At the ML-HSE06 level, Ac4N2O2S in C2/m shows an estimated E_g of 1.71 eV.
At the ML-HSE06 level, monoclinic Pb(ClO4)2·4H2O in C2/m shows an estimated E_g of 6.37 eV.
According to ML-HSE06, MgIn2B2As4S in R3m has an estimated E_g of 1.01 eV.
According to ML-DD-r2SCANH, KLiYPuS4 in P-1 has an estimated E_g of 2.57 eV.
According to ML-GW (G0W0@r2SCAN), Rb5ZnGeBr3 in P21/m has an estimated E_g of 1.44 eV.
At the ML-HSE06 level, monoclinic LiNiF4 in C2/m shows an estimated E_g of 3.19 eV.
According to ML-GW (G0W0@r2SCAN), tetragonal BaAg2GeS4 in I-42m has an estimated E_g of 1.81 eV.
According to ML-HSE06, trigonal Na2InBr3 in P3m1 has an estimated E_g of 3.18 eV.
According to ML-HSE06, rhombohedral Rb12H2Au3I6Cl in R3m has an estimated E_g of 3.69 eV.
At the ML-HSE06 level, orthorhombic SrCr2As2S5O5 in Fddd shows an estimated E_g of 2.37 eV.
According to ML-HSE06, monoclinic V2PbBrO5 in P2 has an estimated E_g of 2.56 eV.
According to ML-HSE06, monoclinic Np6Pa4S4Cl25O6 in C2/m has an estimated E_g of 0.49 eV.